* Pd3Co in Cmcm: ML-r²SCAN luminous transmittance of a 10 nm thick film 20 %
* Sr4Cu3Al in Pmm2: ML-r²SCAN luminous transmittance of a 10 nm thick film 48 %